Estimates for ideal, clean interfaces

Q: What does ML-predicted r2SCAN+rVV10 give for a film of ZrW2(100) on Pd3Te2(010)?
A: The work of interfacial separation is 3.93 J/m^2.

Task: estimate the ML-predicted r2SCAN+rVV10 result for a film of Co2FeAl(111) on InGaO3(10-10) (remark: this method failed a lab check: work of separation).
Answer: work of interfacial separation 1.78 J/m^2

Q: What does ML-predicted r2SCAN+rVV10 give for a film of MoC(10-10) on YNi2(110)?
A: The work of interfacial separation is 4.73 J/m^2.

Task: estimate the ML-predicted r2SCAN+rVV10 result for a film of Nb3Te(111) on Tm(10-11).
Answer: work of interfacial separation 3.02 J/m^2

Task: estimate the ML-predicted r2SCAN+rVV10 result for Al2SiO5(101) (andalusite structure) with a Mo(110) overlayer (remark: this method failed a lab check: a work of adhesion's change between two substrates).
Answer: work of separation (WoS) 1.41 J/m^2

Task: estimate the ML-predicted r2SCAN+rVV10 result for P63/mmc Ti3SiC2(10-12) on Pm-3m Na3OCl(110) (remark: this method failed a lab check: work of separation).
Answer: work of interfacial separation 1.1 J/m^2

Task: estimate the ML-predicted r2SCAN+rVV10 result for Immm Nb3B4(001) on P-421m BaS3(001) (remark: this method failed a lab check: work of separation).
Answer: work of interfacial separation 3.11 J/m^2

Q: What does ML-predicted r2SCAN+rVV10 give for a film of Ru2Si(010) on AlB2-type YSi2(11-20)?
A: The work of interfacial separation is 3.55 J/m^2.